Estimated by a model fitted to DFT

formula & system & functional & remark & energy of the 0/-2 transition above the valence band top [eV] \\
\hline
monoclinic HfO2 & P substituting for Hf next to substitutional Y on the Hf sublattice & ML-HSE06 & shallow levels aren't counted & 4.3 \\